Estimates, from a fitted model

# ML-estimated formation enthalpy [eV per atom]; ML-estimated bulk modulus B [GPa]
BrF is -0.58, 10
Cmmm Li7Al2 is -0.11, 22
Ba$_4$Co$_3$PbO$_9$ is -2.1, 100
AgIO$_2$F$_2$ is -0.9, 27
LuS$_3$Rh is -1.4, 110
Zn$_5$Sb$_3$ is -0.10, 50
GaMg$_3$N$_3$ is -0.9, 120
LaDyFeP$_3$O$_{12}$ is -2.9, 110
Sr4Cd5As2P4 is -0.8, 53
Ba$_6$PdO$_8$ is -2.5, 80
CoW$_2$ (P$\bar{3}$m1, No. 164) is 0.04, 320
Sr2MgN2 is -0.76, 70
Nd$_7$O$_{12}$ is -3.7, 150
PdBaF$_6$ is -2.5, 46
GaIrO$_4$ is -1.3, 250
K2NiCl4 is -1.7, 18
Sr$_6$Mn$_3$B$_4$O$_{18}$ is -2.8, 100
Zn$_{0.98}$Hg$_{0.02}$Ga$_2$Se$_4$ is -0.78, 47
Zr$_{21}$F$_{25}$ is -2.6, 90
HfAl$_{0.3}$Au$_{2.7}$ is -0.56, 170
Sc$_2$Si$_5$ is -0.48, 100
LiH$_2$FO is -1.9, 33
LiH$_2$ClSe is -0.9, 16
RbSe$_2$ is -0.74, 14
BaGeBi2O5 is -1.9, 68
Ca$_{1.92}$Hg$_{0.08}$SiCl$_2$O$_3$ is -3.1, 61
TiGeO$_4$ is -2.6, 220
Y$_2$MnN$_3$ is -1.5, 160
Sc$_3$S$_4$ is -2.2, 80
VFe$_2$H$_2$OF is -1.2, 110
Si5Pt4 is -0.56, 190
SmHg is -0.60, 64